Calculated results with some random noise added

Compound; Space group; Case; Method; Remark; Result
monoclinic ZrO2; P21/c; La_Zr-Si_Zr complex; approximate HSE06; "the host may rearrange around La_Zr–Si_Zr(+1); the host may rearrange around La_Zr–Si_Zr(+2)"; ε(+2/+1) − E_V 0.08 eV
Si2N2O; Cmc21; C_N-V_N pair; approximate HSE06; "C_N–v_N(+1) can rearrange into a lower defect; C_N–v_N(0) can rearrange into a lower defect; C_N–v_N can rearrange into a lower defect"; (+1/0) level measured from the valence band maximum 1.68 eV
β-Si3N4; P63/m; P_Si-V_Si pair; approximate HSE06; "P_Si–v_Si(-5) may not be converged; P_Si–v_Si can rearrange into a lower defect"; ε(-3/-5) above the valence band maximum 5.47 eV
m-HfO2; -; W occupying one Hf site next to Sn occupying one Hf site; approximate HSE06; -; +2/+1 level relative to the VBM 3.18 eV
cubic Y2O3; -; F-on-O substitution immediately neighbouring substitutional F on the O site; approximate HSE06; -; ε(+2/0) referenced to the valence band edge 4.23 eV
α-quartz SiO2; P3221; single Cu interstitial as a nearest neighbour of Al occupying one Si site; approximate HSE06; -; transition level for +1/0 relative to the VBM 2.77 eV
4H-SiC; -; B on Si's site next to interstitial C; approximate HSE06; -; +1/0 charge-state transition energy above the VBM 2.23 eV
wurtzite GaN; -; 1NN complex of the C-on-Ga substitution with C on the N sublattice; approximate HSE06; "the host may rearrange around C_Ga–C_N(+4); C_Ga–C_N(+4) may not be converged; the host may rearrange around C_Ga–C_N(+3)"; transition level above valence band (+4/+3) 0.75 eV